Machine-learning estimates, not calculations

a cubic FeNi3(100)/orthorhombic ZrSi2(021) stack was studied in ML-estimated r2SCAN+rVV10, where its interface separation energy equals 4.15 J m-2.